Learned estimates of DFT results for materials that may not exist

Calculations on BiMgK [No. 194] with ML-r2SCAN yield a vibrational free energy (600 K) of -222 meV/atom.